Machine-learning estimates, not calculations

crystal	system	method	energy barrier for diffusion (excluding formation) [eV]
4H-SiC	C-site Ru with an adjacent C vacancy with charge -2	ML-r2SCAN	4.1